Zn3Si4HgAs8 [P21], As vacancy; ML-r2SCAN with HSE06 band edges (remark: further charges may be stable); (0/+) thermodynamic transition level above the valence band edge: 0.40 eV
monoclinic Be2Sn2SbAsP2 [Cm], P vacancy (V_P); ML-r2SCAN+rVV10 with HSE06 band edges (remark: further charges may be stable); (0/+) thermodynamic transition level above the valence band edge: 0.18 eV
cubic InGa3Sb4 [P-43m], antisite Sb on the In sublattice (Sb_In); ML-DD-RSH-CAM (remark: further charges may be stable); (0/+) thermodynamic transition level above the valence band edge: 0.63 eV
rhombohedral CaSi(BO3)2 [R-3], N-on-O substitution (N_O); ML-DD-RSH-CAM (remark: further charges may be stable); (0/+) thermodynamic transition level above the valence band edge: 2.89 eV
tetragonal BaCu2O2 [I41/amd], Ru-on-Cu substitution (Ru_Cu); ML-hybrid DFT (HSE06) (remark: further charges may be stable); (0/+) thermodynamic transition level above the valence band edge: 1.11 eV
orthorhombic YCuS2 [Pnma], Zr-on-Y substitution (Zr_Y); ML-hybrid DFT (HSE06) (remark: further charges may be stable); (0/+) thermodynamic transition level above the valence band edge: 1.85 eV
tetragonal HgSb2O4 [P42/mbc], Pr-on-Hg substitution (Pr_Hg); ML-r2SCAN with HSE06 band edges (remark: further charges may be stable; 4f levels left out); (0/+) thermodynamic transition level above the valence band edge: 2.62 eV
Cu2CdGeS4 [I-42m], Sb on Ge's site; ML-hybrid DFT (HSE06) (remark: further charges may be stable); (0/+) thermodynamic transition level above the valence band edge: 0.98 eV
tetragonal CdBeTe2 [I-42d], Ho-on-Cd substitution (Ho_Cd); ML-r2SCAN+rVV10 with HSE06 band edges (remark: further charges may be stable; 4f levels left out); (0/+) thermodynamic transition level above the valence band edge: 2.02 eV
barite (BaSO4), O self-interstitial (O_i); ML-hybrid DFT (HSE06) (remark: further charges may be stable); (0/+) thermodynamic transition level above the valence band edge: 1.35 eV
tetragonal Cd3Nb2O8 [P4/n], antisite Nb on the Cd sublattice (Nb_Cd); ML-hybrid DFT (HSE06) (remark: further charges may be stable); (0/+) thermodynamic transition level above the valence band edge: 3.97 eV
monoclinic Cs2RbKF4 [P2/m], Pd-on-K substitution (Pd_K); ML-r2SCAN with HSE06 band edges (remark: further charges may be stable); (0/+) thermodynamic transition level above the valence band edge: 3.60 eV
CuGa3As2Se2 [P-4m2], Nd replacing Cu; ML-hybrid DFT (HSE06) (remark: further charges may be stable; 4f levels left out); (0/+) thermodynamic transition level above the valence band edge: 0.96 eV
tetragonal AgAl3As2Te2 [P-4m2], Sr-on-Ag substitution (Sr_Ag); ML-hybrid DFT (HSE06) (remark: further charges may be stable); (0/+) thermodynamic transition level above the valence band edge: 1.50 eV
SnSe2 [R-3m], N on Se's site; ML-hybrid DFT (HSE06) (remark: further charges may be stable); (0/+) thermodynamic transition level above the valence band edge: 0.48 eV
triclinic La3Mo4O16F [P-1], Ca-on-La substitution (Ca_La); ML-hybrid DFT (HSE06) (remark: further charges may be stable); (0/+) thermodynamic transition level above the valence band edge: 0.68 eV